- Co$_8$O$_{23}$Sr$_8$ (space group I4/mmm): ML-r2SCAN E$_{form}$ -2.0 eV atom⁻¹
- glassy SiYTiON (23.3 at.% Si, 7.3 at.% Y, 5.8 at.% Ti, 52.8 at.% O and 10.8 at.% N): ML-r2SCAN (remark: a learned potential made the glass) predicted band gap including tail states 2.5 eV
- glassy AlSiON (27.1 at.% Al, 12.2 at.% Si, 52.2 at.% O and 8.5 at.% N): ML-r²SCAN+rVV10 (remark: a learned potential made the glass) Young modulus 144 GPa
- glassy S-Ge-Te (34 at.% Ge and 17 at.% Te, balance S): ML-r²SCAN+D3 (remark: a learned potential made the glass) ΔE$_{form}$ -0.2 eV atom⁻¹
- glassy silicon lanthanum potassium sodium oxide (La/(Si+La+K+Na) = 0.2, K/(Si+La+K+Na) = 0.16, Na/(Si+La+K+Na) = 0.15): ML-r²SCAN+rVV10 (remark: a learned potential made the glass) Young modulus 54 GPa
- Ca$_2$ZnN$_2$ (001) on a MnAl (001) substrate: ML-r²SCAN+rVV10 (remark: this method failed a lab check) ideal work of separation 1.7 J/m2
- RuOsSi3 (space group Pbcn): ML-r2SCAN electron band mass 0.9 m₀
- amorphous Sr37Si26Ti21Ta16 oxide: an ML model of a learned potential mass density 4.5 g/cc
- Bi$_2$Se$_3$ (space group R$\bar{3}$m), Zr-for-Bi substitution (Zr$_{\mathrm{Bi}}$): ML-r²SCAN+rVV10 with HSE06 band edges (remark: further charges may be stable) E(0/+1) - E$_{VBM}$ 0.8 eV
- CoGaTeO6 (space group P312): ML-HSE06 high-frequency dielectric constant ε$_∞$ 4.6
- As$_4$BeGe$_2$Zn (space group I$\bar{4}$), Al-for-Ge substitution (Al$_{\mathrm{Ge}}$): ML-r²SCAN with HSE06 band edges (remark: further charges may be stable) E(−1/0) - E$_{VBM}$ 0.0 eV
- glassy silicon titanium scandium oxide (Ti/(Si+Ti+Sc) = 0.27, Sc/(Si+Ti+Sc) = 0.12): ML-r2SCAN (remark: a learned potential made the glass) predicted band gap including tail states 3.3 eV
- amorphous As58Ca22In20 oxide: ML-r²SCAN+rVV10 (remark: a learned potential made the glass) per-atom formation energy -2.0 eV atom⁻¹
- BN (space group P6$_3$mc), O-for-N substitution (O$_{\mathrm{N}}$), growth conditions most conducive to defect formation: ML-r²SCAN with HSE06 band edges (remark: further charges may be stable) defect formation energy at mid-gap 1.9 eV
- O$_3$RaTe (space group P2$_1$/m), N-for-O substitution (N$_{\mathrm{O}}$): ML-r²SCAN with HSE06 band edges (remark: further charges may be stable) E(−1/0) - E$_{VBM}$ 1.8 eV
- GaSb2O6 (space group Pmm2): ML-r2SCAN G-modulus 89 GPa